| Crystal | Space group | Functional | Reflectance (650 nm) [%] |
|---|---|---|---|
| monoclinic Mg10NbCd2Pt3 intermetallic | C2/m, monoclinic | ML-DFT-r2SCAN | 67.0 |